Approximate values: calculated results with some random noise added.

Turning to the BaTiO$_{3}$/YInO$_{3}$ heterojunction (substrate: SrTiO$_{3}$(001)) (remark: this method failed a lab check: barrier for electrons), the approximate dielectric-dependent hybrid with spin–orbit coupling conduction band step from BaTiO$_{3}$ to YInO$_{3}$ amounts to about 1.53 eV.
With approximate r²SCAN+rVV10 with HSE06 band edges, the valence band step from Na$_{2}$HgO$_{2}$ to NaF for Fm-3m NaF(100) on I4/mmm Na2HgO2(110) is -3.0 eV.
At the approximate PBE0 level, the binding energy of the complex for (La$_{\mathrm{Hf}}$-Sr$_{\mathrm{Hf}}$)$^{••}$ from La$_{\mathrm{Hf}}^{•}$ + Sr$_{\mathrm{Hf}}^{•}$ (positive if bound) for the complex formed by substitutional strontium on the hafnium site and substitutional lanthanum on the hafnium site in HfZrO$_{4}$ (HZO) (Pc, no. 7, ordered alloy phase) (remark: the host may rearrange around La_Hf–Sr_Hf(+2); the host may rearrange around La_Hf(+1); the host may rearrange around Sr_Hf(+1)) is about -0.06 eV.
Next is the complex formed by substitutional nitrogen on the oxygen site and substitutional gallium on the aluminum site in α-alumina, where approximate PBE0 puts the binding energy of the complex for (Ga$_{\mathrm{Al}}$-N$_{\mathrm{O}}$)′ from Ga$_{\mathrm{Al}}^{×}$ + N$_{\mathrm{O}}$′ (positive if bound) at about 0.25 eV.
For the complex formed by interstitial hydrogen and interstitial hydrogen in cubic yttrium oxide (Ia$\bar{3}$, no. 206), we find the approximate PBE0 charge-state transition level (2+/0) referenced to the VBM to be 3.51 eV.
Modelling 3C-SiC (001) with a ScIr$_{2}$ overlayer (remark: this method failed its lab check) with approximate r²SCAN with HSE06 band edges, one finds that the electron Schottky barrier is about 0.24 eV.
For the 2D heterostructure CdPSe$_{3}$/PtSe$_{2}$ (remark: this method failed a lab check: barrier for holes), we find the approximate r²SCAN+rVV10 with HSE06 band edges valence band step from CdPSe$_{3}$ to PtSe$_{2}$ to be about 0.25 eV.
System: Ni in Rh at 450 K; functional: approximate DFT-r2SCAN; free energy of solute segregation to grain boundaries: -0.11 eV.
System: ML antimonene on a Ti (10$\bar{1}$1) electrode (remark: the sheet didn't stay whole); functional: approximate r²SCAN+rVV10; unrelaxed work of separation W$_{sep}$: 3.06 J/m2.
The valence band step from BaB$_{2}$Se$_{6}$ to CaF$_{2}$ for the cubic CaF$_{2}$ (110)/orthorhombic BaB$_{2}$Se$_{6}$ (001) heterojunction, according to approximate r²SCAN+rVV10 with HSE06 band edges, is -5.79 eV.
